Learned estimates of DFT results for known or invented materials

ML-r2SCAN+rVV10 with HSE06 band edges run on Mo2N(001) on AlSb(111)A, fit 3 (remark: this method failed a lab check) finished: barrier height ΦBn = 0.96 eV
ML-r2SCAN+rVV10 with HSE06 band edges run on Fm-3m Cu(111) on F-43m BeS(110) (remark: this method failed a lab check) finished: barrier height ΦBn = 1.54 eV
ML-r2SCAN+rVV10 with HSE06 band edges run on Zr2Ni(110) on hexagonal CdSe(10-10) (remark: this method failed a lab check) finished: barrier height ΦBn = -0.12 eV
ML-r2SCAN+rVV10 with HSE06 band edges run on Pd4S(001) on PbI2(0001) [4H polytype] (remark: this method failed a lab check) finished: barrier height ΦBn = 0.25 eV
ML-r2SCAN+rVV10 with HSE06 band edges run on TaN(10-10) [P-6m2] on Cu2ZnSiS4(010) (remark: this method failed a lab check) finished: barrier height ΦBn = 2.08 eV
ML-r2SCAN+rVV10 with HSE06 band edges run on SrMg(110) on YFeO3(110) (remark: this method failed a lab check) finished: barrier height ΦBn = 0.79 eV
ML-r2SCAN+rVV10 with HSE06 band edges run on Nb3Sn(100) on rhombohedral InSe(0001) (remark: this method failed a lab check) finished: barrier height ΦBn = 0.78 eV
ML-r2SCAN+rVV10 with HSE06 band edges run on Pt6Si5(001) on rhombohedral Al2O3(11-23) (remark: this method failed a lab check) finished: barrier height ΦBn = 4.08 eV
ML-r2SCAN+rVV10 with HSE06 band edges run on P42/mnm CrO2(110) on I41/amd HfSiO4(101) (remark: this method failed a lab check) finished: barrier height ΦBn = 5.53 eV
ML-r2SCAN+rVV10 with HSE06 band edges run on P21/m TaSe3(001) on Pnma BaBr2(001) (remark: this method failed a lab check) finished: barrier height ΦBn = 3.84 eV
ML-r2SCAN+rVV10 with HSE06 band edges run on WSi2(001) on MoSe2(0001) (remark: this method failed a lab check) finished: barrier height ΦBn = 0.60 eV
ML-r2SCAN+rVV10 with HSE06 band edges run on ScS(100) on PrAlO3(0001) (remark: this method failed a lab check; 4f levels left out) finished: barrier height ΦBn = 0.63 eV